Surrogate-model predictions (not calculations):

(001) Rh6NiTe surface (C2/m) / ML-BEEF-vdW, on RPBE's structures / ΔE_CH3* (BEEF-vdW): 0.9 eV
P21/c Bi2O3(10-1) on Fm-3m Cu(100) / ML-r2SCAN+rVV10 (remark: this method failed a lab check) / work per unit area to separate the interface into two free surfaces: 1.0 J m-2
K2ZnV2O7 (P-42_1m) / ML-DFT-r2SCAN / clamped-ion dielectric permittivity ε(∞): 3.0
(010) Hf15MoSe16 surface (Cmmm) / an ML model of the study of adsorption in HSE06+D4 (starting from r2SCAN's structures) / energy of adsorption of CO from the D4-corrected HSE06 hybrid functional: -1.7 eV
amorphous As oxynitride with 32% N / ML-DFT-r2SCAN (remark: a learned potential made the glass) / predicted electronic gap counting tail states: 2.4 eV
P4132 Ta3Al2C(100) on P63mc AlN(10-10) / ML-r2SCAN+rVV10 (remark: this method failed a lab check) / work per unit area to separate the interface into two free surfaces: 2.9 J m-2
NbMoC (I4_1md) / ML-DFT-r2SCAN / shear modulus: 136 GPa
Sr3CaTi4Si3 (P-62m) / ML-DFT-r2SCAN / bulk modulus B0: 47 GPa